Surrogate-model predictions

crystal; theory; remark; work of separation per unit area [J m⁻²]
cubic LaPd3(110) on top of rhombohedral CdCN2(01-12); surrogate r²SCAN+rVV10; this method failed a lab check: work of separation; 1.2
Im-3m Ra(110) on Pbcn CaNb2O6(010); surrogate r²SCAN+rVV10; this method failed a lab check: work of separation; 0.99
hexagonal YGa2(0001) on top of cubic ThN(100); surrogate r²SCAN+rVV10; -; 1.95
ZrSi2-type HfGe2(001) on top of cubic LuS(100); surrogate r²SCAN+rVV10; -; 1.73